C₁₆H₈Cl₂Cu₂N₄Te₂ (P-1) was studied in ML-r2SCAN+rVV10 shifted to the HSE06 gap, where its long-wavelength Δn equals 0.71.
Within ML-r2SCAN, MgPd₈Ga₄ (C2/m) is found to have an imaginary dielectric function ε2 (interband only) at 5 eV of 6.05.
Within ML-r2SCAN, MnLu₂Te₄ (C2/m) (300 K) is found to have a median heat-carrier MFP of 25.3 nm.
Within ML-r2SCAN+rVV10, Fd-3m LuRh2(111) on F-43m ScNiSb(110) is found to have a smallest cross-interface atomic separation of 2.48 angstrom.
Within ML-HSE06, Cd2In3TiS8 (R-3m) is found to have a linear birefringence of 0.069.
Within ML-r2SCAN, HoLuS₃ (Fdd2) is found to have a n of 2.42.
Within ML-r2SCAN+U, Y2HfCrO6 (P21/c) (at 300 K) is found to have a polycrystalline lattice thermal conductivity (100 nm grain size) of 2.75 W m⁻¹ K⁻¹.
BeGeN₂ (Pna2₁) was studied in ML-r2SCAN, where its maximum thickness-shear electromechanical coupling coefficient k² equals 0.3 %.
MgZn₂Re₃N₉ (Pm) was studied in ML-r2SCAN, where its mean atomic volume equals 14.1 A^3/atom.
Sc12Ni6Se (Im-3) was studied in ML-r2SCAN, where its Fermi velocity vF (rms) equals 1.36 ×10⁵ m/s.
LaVSe₃ (Pnma) was studied in ML-r2SCAN shifted to the HSE06 gap, where its direct absorption coefficient at 589 nm equals 19.9 per μm.
Within ML-r2SCAN, Mn4Mo2Ge3C3 (C2/c) is found to have a DOS at the Fermi level of 0.428 per eV per atom.